Task: estimate the ML-r2SCAN with hybrid band edges result for the amorphous Ba0.5Zn0.5O0.73As0.18/GaN interface (remark: a learned potential made the glass; this method failed a lab check).
Answer: electron barrier from the semiconductor into the insulator 0.4 eV

Q: What does ML-r2SCAN+rVV10 give for the (001) surface of Cu2FeGeTe4 in I-42m (from the bulk band edges)?
A: The IP is 4.7 eV.

Q: What does ML-r2SCAN+rVV10 give for the (110) facet of Ra2H3(OH) in No. 11?
A: The IP is 4.2 eV.

Task: estimate the ML-r²SCAN result for Sr29La2O32 in No. 65.
Answer: predicted band gap 3.6 eV

Q: What does ML-r²SCAN give for LiYW2O8 in P2/c (remark: without LO-TO splitting)?
A: The top zone-centre optical mode is 926 cm^-1.

Task: estimate the ML-r2SCAN+U result for the K4Ru2O5(100) surface in No. 14 (from the bulk band edges).
Answer: IP 2.4 eV

Task: estimate the ML model of a dielectric-dependent hybrid + spin-orbit coupling result for the SrSn0.75Zr0.25O3/Y0.5La0.5LuO3 heterojunction grown on PbHfO3(001) (remark: this method failed a lab check).
Answer: hole barrier from the first layer into the second layer -1.1 eV

Q: What does ML-r2SCAN+rVV10 give for the Sr3PbS4(110) surface in No. 221?
A: The surface energy per unit area is 0.7 J m-2.

Task: estimate the ML-r²SCAN result for Fe6YCu5 in No. 65.
Answer: predicted band gap 0.0 eV

Q: What does ML-r2SCAN+U give for LiSrCrF6 in No. 149?
A: The elastic shear modulus is 26 GPa.

Q: What does ML-r2SCAN with HSE06 band edges give for a P dopant on a S site (P(S)) in Ag2CdGeS4 in No. 31 (in the growth that favours it most) (remark: further charges may be stable)?
A: The defect formation energy with E_F halfway between the VBM and CBM is 1.3 eV.

Task: estimate the ML-r2SCAN with HSE06 band edges result for a TaIr/3C-SiC(001) Schottky contact (remark: this method failed a lab check).
Answer: barrier height Φ_Bn 0.7 eV

Q: What does ML-r2SCAN and HSE06 give for CaCd3Ti4O12 in No. 204?
A: The low-frequency dielectric constant is 204.

Task: estimate the ML-r²SCAN result for Cs2CdO2 in No. 13.
Answer: predicted band gap 2.0 eV

Q: What does ML-r²SCAN give for the a-SiO2/a-HfO2 heterostructure with a ternary oxide interlayer of 75 cation% Sm and 25 cation% Ra (remark: a learned potential made the glass; this method failed a lab check; the HfO2 is largely crystalline)?
A: The threshold voltage shift is -0.70 V.

Q: What does ML-RPBE give for the Ti4N3(001) surface in No. 12?
A: The E_ads(S) from RPBE is -3.4 eV.